Output of a DFT surrogate for real and hypothetical materials (not calculations).

Calculations on Mn6Ga5 (Pbam) with ML-DFT-r2SCAN yield a phonon-limited resistivity at 300 K of 75 μΩ cm.
With ML-DFT-r2SCAN, we obtain for YPt4B (P6/mmm) a phonon-limited resistivity at 300 K of 30 μΩ cm.
Calculations on AgCa2Te (I4/mmm) with ML-DFT-r2SCAN yield a phonon-limited resistivity at 300 K of 46 μΩ cm.
With ML-DFT-r2SCAN, we obtain for Ti₂Cu₃Al₃ (Pmmm) a phonon-limited resistivity at 300 K of 20 μΩ cm.
With ML-DFT-r2SCAN, we obtain for InSn3 (I4/mmm) a phonon-limited resistivity at 300 K of 13 μΩ cm.
Calculations on TaNbC₂ (Amm2) with ML-DFT-r2SCAN yield a phonon-limited resistivity at 300 K of 26 μΩ cm.
Calculations on GaZr₃O (Pm3̄m) with ML-DFT-r2SCAN yield a phonon-limited resistivity at 300 K of 60 μΩ cm.
Calculations on Y₃Mg₆ZnSbPd (F4̄3m) with ML-DFT-r2SCAN yield a phonon-limited resistivity at 300 K of 56 μΩ cm.
Calculations on Sc₃AgGa₃ (C2/m) with ML-DFT-r2SCAN yield a phonon-limited resistivity at 300 K of 70 μΩ cm.
With ML-DFT-r2SCAN, we obtain for CsYbS₂ (R3̄m) a phonon-limited resistivity at 300 K of 52 μΩ cm.
With ML-PBEsol with spin–orbit coupling, we obtain for Sc₅Pd₄Au (P4/mmm) a phonon-limited resistivity at 300 K of 17 μΩ cm.
Calculations on Zr3Nb13 (P-3) with ML-DFT-r2SCAN yield a phonon-limited resistivity at 300 K of 67 μΩ cm.
With ML-DFT-r2SCAN, we obtain for PtPdSi₂ (P2₁/m) a phonon-limited resistivity at 300 K of 20 μΩ cm.
With ML-DFT-r2SCAN, we obtain for Ba9In4 (I4/m) a phonon-limited resistivity at 300 K of 257 μΩ cm.
With ML-DFT-r2SCAN, we obtain for ScRh₂Si₃ (I4/mmm) a phonon-limited resistivity at 300 K of 54 μΩ cm.
Calculations on Bi₂AlO₅ (P4/mmm) with ML-DFT-r2SCAN yield a phonon-limited resistivity at 300 K of 44 μΩ cm.
Calculations on Sc₂GeTe (R3̄m) with ML-DFT-r2SCAN yield a phonon-limited resistivity at 300 K of 24 μΩ cm.
With ML-DFT-r2SCAN, we obtain for Mo₅Mn (P4/mmm) a phonon-limited resistivity at 300 K of 23 μΩ cm.
With ML-DFT-PBEsol, we obtain for Hf2SbO2 (I4/mmm) a phonon-limited resistivity at 300 K of 29 μΩ cm.
With ML-DFT-r2SCAN, we obtain for Mg3Mo2Al (P4/mmm) a phonon-limited resistivity at 300 K of 21 μΩ cm.
Calculations on Sc₃Te₄ (C2/m) with ML-DFT-r2SCAN yield a phonon-limited resistivity at 300 K of 47 μΩ cm.
Calculations on Ta3Ti2Si3 (P21/c) with ML-DFT-r2SCAN yield a phonon-limited resistivity at 300 K of 53 μΩ cm.
Calculations on Y5RhAu9 (Cm) with ML-DFT-PBEsol yield a phonon-limited resistivity at 300 K of 24 μΩ cm.
With ML-PBEsol with spin–orbit coupling, we obtain for LaPt₄In (F4̄3m) a phonon-limited resistivity at 300 K of 74 μΩ cm.